Neural-network predictions for real and hypothetical materials.

ML-r2SCAN meta-GGA run on Cu5PbAl4 [P4/mmm] finished: bare plasma frequency ωpl = 6.4 eV
ML-HSE06 hybrid DFT run on monoclinic CuAl2CrSi2S8 [Cm] finished: estimated band-gap energy = 1.8 eV
ML-r²SCAN+rVV10 with HSE06 band edges run on Ru (0001)–single-layer SnS2 interface (remark: this method failed a lab check) finished: n-type barrier height = 0.8 eV
ML-r²SCAN+U run on rhombohedral Ag4MnF6 [R-3c] finished: modulus of rigidity = 11 GPa